IIRC the ML-estimated bandgap of Ba1.764H2.529I0.94Cl0.06 is around 3.3 eV.